Estimates, from a fitted model

For each compound: ML-estimated energy gap [electron-volts]; ML-estimated optical dielectric constant; ML-estimated Debye temperature [K]
Nd4Te0.3Se2.7O4 | 1.9, 6.9, 281
AsCsO2 | 4.0, 2.9, 172
Zn3PBr11 | 3.5, 3.7, 132
Gd0.75Sc1.25Se3 | 1.2, 9, 259
CsK(PSe4)2 | 2.3, 5.1, 146
Li2Al2SnS6 | 3.2, 4.5, 315
EuSiAg2S4 | 2.3, 5.9, 217
Cu2Bi2GeSe6 | 0.8, 14, 189